Estimates for ideal, clean interfaces

We ran ML-estimated r2SCAN+rVV10 on P4/nmm CuMnAs(001) on Pm-3m ScPt3(100) and found that its work of separation is 3.8 J/m².